A fitted model's guesses for real and hypothetical materials (not first-principles results)

According to ML-DFT-r2SCAN, Ba3Ir2Mn4 (space group C2/m, No. 12) has a Drude plasma frequency of 1.80 eV.

At the ML-DFT-r2SCAN level, Sc6SSe3 (space group Pmmm) shows a Drude plasma frequency of 2.07 eV.

According to ML-DFT-r2SCAN, FeCo2Pd (space group I-4m2) has a Drude plasma frequency of 6.42 eV.

At the ML-DFT-r2SCAN level, La4Fe3Ge8 (space group F-43m, No. 216) shows a Drude plasma frequency of 1.37 eV.

According to ML-DFT-r2SCAN, Ta4NbC4 (space group I-4m2, No. 119) has a Drude plasma frequency of 4.13 eV.

At the ML-DFT-r2SCAN level, Nd2Mg2Ga3SnIr2 (space group P2_1/c, No. 14) shows a Drude plasma frequency of 3.22 eV.

At the ML-DFT-r2SCAN level, YCaAl (space group Pnma, No. 62) shows a Drude plasma frequency of 0.92 eV.

According to ML-DFT-r2SCAN, Sc3AlZn2CoNi (space group P1, No. 1) has a Drude plasma frequency of 2.39 eV.